Surrogate-model predictions

Task: estimate the surrogate HSE06 result for a Zn dopant on a C site neighboring a Sn dopant on a Si site in 4H-CSi [P6₃mc].
Answer: binding energy of the complex for n-type limit, EF = Ec (positive = bound) -0.16 eV

Q: What does estimated HSE06 give for Zn on Al's site next to Zn on Al's site in theta-Al2O3 [C2/m] (remark: shallow levels aren't counted)?
A: The transition level ε(-2/-1) measured down from the CBM is 4.8 eV.

Task: estimate the ML-predicted r2SCAN result for interstitial vanadium diffusion in zinc-blende CdTe (q=+1).
Answer: migration barrier 0.78 eV

Q: What does surrogate HSE06 give for an interstitial Cu atom neighboring a W dopant on a Zn site in sphalerite TeZn?
A: The binding energy of the complex for neutral pair from neutral constituents (positive = bound) is 0.87 eV.

Q: What does ML-HSE06 give for Te at a substitutional site neighboring Ag at a substitutional site in diamond cubic Si [Fd3̄m]?
A: The binding energy of the complex for Ag_Si′ + Te_Si× → (Ag_Si-Te_Si)′ (positive = bound) is 2.16 eV.

Task: estimate the ML-r2SCAN result for Taᵢ diffusion in rhombohedral AlLaO₃ (q=+2).
Answer: migration barrier 2.48 eV

Task: estimate the surrogate HSE06 result for a Ga dopant on a Si site neighboring an As dopant on a Hf site in hafnon (HfO₄Si) (remark: shallow levels aren't counted).
Answer: transition level ε(-2/0) measured down from the CBM 3.16 eV

Task: estimate the surrogate HSE06 result for a Ga dopant on a Zr site neighboring a Ga dopant on an O site in monoclinic O₂Zr [P2₁/c].
Answer: binding energy of the complex for Ga_O• + Ga_Zr′ → (Ga_O-Ga_Zr)× (positive = bound) 1.94 eV

Task: estimate the surrogate r2SCAN result for Na migration by the interstitial mechanism in GaP [F-43m] (zinc-blende, charge +1).
Answer: migration barrier 1.06 eV

Q: What does ML-predicted HSE06 give for a Be dopant on an In site neighboring a B dopant on a Ga site in InGaZnO₄ (indium gallium zinc oxide) [P2/m] (ordered alloy structure)?
A: The binding energy of the complex for neutral pair from neutral constituents (positive = bound) is 0.21 eV.

Q: What does surrogate HSE06 give for Ca on Si's site next to a vacancy of Si in β-Si3N4 [P63/m]?
A: The binding energy of the complex for Ca_Si′ + Va_Si× → (Ca_Si-Va_Si)′ (positive = bound) is 2.76 eV.

Q: What does ML-predicted r2SCAN give for Alᵢ diffusion in diamond-cubic C (q=-1)?
A: The migration barrier is 3.3 eV.

Q: What does ML-estimated HSE06 give for an Y dopant on a Ga site neighboring a Li dopant on a Ga site in zinc-blende GaSb [F4̄3m] (remark: shallow levels aren't counted)?
A: The transition level ε(-2/-1) measured down from the CBM is 0.62 eV.

Task: estimate the ML-HSE06 result for a B dopant on an In site neighboring an Al dopant on an In site in zinc-blende InP [F4̄3m].
Answer: binding energy of the complex for neutral pair from neutral constituents (positive = bound) -0.11 eV

Task: estimate the ML-estimated HSE06 result for a Zn dopant on an Al site neighboring an Ag dopant on an Al site in wurtzite AlN [P6₃mc] (remark: shallow levels aren't counted).
Answer: transition level ε(0/+1) measured from the VBM 0.31 eV

Task: estimate the surrogate HSE06 result for an I dopant on an O site neighboring a Cu dopant on a Ga site in monoclinic Ga₂O₃.
Answer: binding energy of the complex for n-type limit, EF = Ec (positive = bound) 1.66 eV